These calculated values have been blurred a little, so none is exact.

Result for the Cu$_{3}$NbS$_{4}$(110)/YCrO$_{3}$(001) heterojunction, approximate r2SCAN+rVV10 with HSE06 band edges level, conduction band step from the substrate to the film: -1.0 eV.
Approximate r2SCAN+rVV10 with HSE06 band edges | the RuP$_{2}$(010)/As$_{2}$Te$_{3}$(001) heterojunction | conduction band step from the substrate to the film | about -0.88 eV
Evaluating the conduction band step from the substrate to the film for the CdAs$_{2}$(100)/AgLaOS(001) heterojunction with approximate r2SCAN+rVV10 with HSE06 band edges gives about -1.23 eV.
With the approximate r2SCAN+rVV10 with HSE06 band edges functional, the conduction band step from the substrate to the film for the MgGeN$_{2}$(010)/GaP(110) heterojunction works out to 0.09 eV.
Approximate r2SCAN+rVV10 with HSE06 band edges | the BaO(100)/hexagonal Si$_{3}$N$_{4}$(10-10) heterojunction | conduction band step from the substrate to the film | about -3.29 eV
Applied to the BaGeF$_{6}$(10-10)/Na$_{4}$OI$_{2}$(001) heterojunction, approximate r2SCAN+rVV10 with HSE06 band edges gives the conduction band step from the substrate to the film as -1.00 eV.
For P-4m2 AlInAs2(100) [zincblende (110)] on R-3m KSmS2(10-14) (remark: 4f levels left out), the conduction band step from the substrate to the film expected from approximate r2SCAN+rVV10 with HSE06 band edges is 0.13 eV.
The approximate r2SCAN+rVV10 with HSE06 band edges number for the conduction band step from the substrate to the film of the ZnGa$_{2}$O$_{4}$(100)/ZnSnP$_{2}$(100) heterojunction is 0.50 eV.
